compound & symmetry & method & remark & result \\
\hline
Mn$_2$NiSn$_3$ (112) & Cmmm, orthorhombic & ML-RPBE & - & energy of oxygen adsorption with the revised Perdew–Burke–Ernzerhof (RPBE) functional -0.12 eV \\
SrO (100) [Fm-3m]/KHoS$_2$ (0001) [R-3m] & - & ML-r2SCAN+rVV10 & this method failed a lab check & ideal work of separation (W$_{sep}$) 0.30 J m-2 \\
CuSe$_2$/GaP (110) interface & - & ML-r2SCAN meta-GGA & - & interfacial energy per unit area (γ$_{int}$) 0.33 J m-2 \\
Ta$_{12}$Au$_3$Ga & Pmmm, orthorhombic & ML-r2SCAN meta-GGA & - & plasma energy 2.86 eV \\